1. non-crystalline B0.96Ga0.04O1.05N0.3: ML-r2SCAN+rVV10 (remark: a learned potential made the glass) Young's modulus 55 GPa
2. non-crystalline Se53Sr26Te21: ML-r2SCAN+rVV10 (remark: a learned potential made the glass) Young's modulus 25.5 GPa
3. non-crystalline Al2O3-Y2O3 (45 mol% Y2O3, balance Al2O3): ML-r2SCAN+rVV10 (remark: a learned potential made the glass) Young's modulus 123 GPa
4. non-crystalline TeO2/B2O3-doped ZnO (12.2 mol% TeO2 and 11.1 mol% B2O3): ML-r2SCAN+rVV10 (remark: a learned potential made the glass) Young's modulus 75 GPa
5. a-Zr49Si23Ti18Ni10: ML-r2SCAN meta-GGA (remark: a learned potential made the glass; the modulus is about 15% above a fully relaxed glass's) Young's modulus 112 GPa
6. non-crystalline SrO-GeO2-Al2O3 (44 mol% GeO2 and 9.9 mol% Al2O3, balance SrO): ML-r2SCAN+rVV10 (remark: a learned potential made the glass) Young's modulus 64 GPa
7. amorphous Hf65Zr25Mo10 oxynitride with 47% N: ML-r2SCAN+rVV10 (remark: a learned potential made the glass) Young's modulus 158 GPa
8. non-crystalline B43Co33Mo24: ML-r2SCAN meta-GGA (remark: a learned potential made the glass; the modulus is about 15% above a fully relaxed glass's) Young's modulus 246 GPa
9. non-crystalline Al0.71Sc0.2Si0.09O0.68N0.58: ML-r2SCAN+rVV10 (remark: a learned potential made the glass) Young's modulus 176 GPa
10. non-crystalline Al2O3/Ta2O5-doped HfO2 (17.4 mol% Al2O3 and 6.8 mol% Ta2O5): ML-r2SCAN+rVV10 (remark: a learned potential made the glass) Young's modulus 148 GPa
11. non-crystalline SiO2-ZrO2 (45 mol% ZrO2, balance SiO2): ML-r2SCAN+rVV10 (remark: a learned potential made the glass) Young's modulus 83 GPa
12. a-Ta86Ti14: ML-r2SCAN+rVV10 (remark: a learned potential made the glass) Young's modulus 127 GPa